Approximate values: calculated results with some random noise added.

Here the Schottky barrier Φp for the ZrSi2(021) [Cmcm]/MgAl2O4(110) [Fd-3m] contact (remark: this method failed a lab check: a barrier's change between two metals on one substrate) is given by approximate r2SCAN+rVV10 with HSE06 band edges as 3.72 eV.
Approximate r2SCAN with HSE06 band edges Schottky barrier Φp for ErSi on top of ZnTe(110) (remark: this method failed a lab check: a barrier's change between two contacts on one III–V crystal; this method failed a lab check: a barrier's change between two nitrides or other such compounds on Si or Ge; 4f levels left out): about 1.34 eV.
The predicted Schottky barrier Φp for LaZn5 on top of 3C-SiC(100) (remark: this method failed its lab check), using approximate r2SCAN with HSE06 band edges, is 1.96 eV.
Property: Schottky barrier Φp; system: BeCu on top of SiGe(100) (remark: this method failed its lab check); approximate r2SCAN with HSE06 band edges value: about 0.45 eV.
Using approximate r2SCAN with HSE06 band edges, we find that the Schottky barrier Φp for Mo2B on AlN(000-1) (remark: this method failed its lab check) is about 3.67 eV.
Density functional theory with approximate r2SCAN+rVV10 with HSE06 band edges puts the Schottky barrier Φp for Fm-3m LaSe(100) on Fm-3m ZrO2(111) (remark: this method failed a lab check: a barrier's change between two metals on one substrate) at 4.76 eV.
Applied to Ti3Au on top of β-Ga2O3(001) (remark: this method failed its lab check), approximate r2SCAN with HSE06 band edges gives the Schottky barrier Φp as about 4.43 eV.
Based on approximate r2SCAN with HSE06 band edges, the Schottky barrier Φp for Pt2Si on top of ZnSe(001) (remark: this method failed a lab check: a barrier's change between two contacts on one III–V crystal; this method failed a lab check: a barrier's change between two nitrides or other such compounds on Si or Ge) is estimated at 1.14 eV.
Evaluating the Schottky barrier Φp for Ni2Si on top of c-BN(110) (remark: this method failed its lab check) with approximate r2SCAN with HSE06 band edges gives about 3.08 eV.
Q: What is the approximate r2SCAN+rVV10 with HSE06 band edges Schottky barrier Φp for the MgB2(10-11) [P6/mmm]/PbS(100) [Fm-3m] contact (remark: this method failed a lab check: a barrier's change between two metals on one substrate)? A: 0.86 eV.
The table lists the approximate r2SCAN with HSE06 band edges Schottky barrier Φp for ZrSi2 on top of GaSb(100) (remark: this method failed a lab check: a barrier's change between two contacts on one III–V crystal; this method failed a lab check: a barrier's change between two nitrides or other such compounds on Si or Ge) as about 0.34 eV.
Using approximate r2SCAN with HSE06 band edges, we find that the Schottky barrier Φp for PdSn4 on Ge(110) (remark: this method failed its lab check) is 0.33 eV.
For the Schottky barrier Φp of the Cr5B3(001) [I4/mcm]/SrZnF4(001) [I41/a] contact (remark: this method failed a lab check: a barrier's change between two metals on one substrate), approximate r2SCAN+rVV10 with HSE06 band edges yields 6.6 eV.
The approximate r2SCAN with HSE06 band edges data give the Schottky barrier Φp for Pt on α-Ga2O3(0001) (remark: this method failed its lab check) as 3.5 eV.
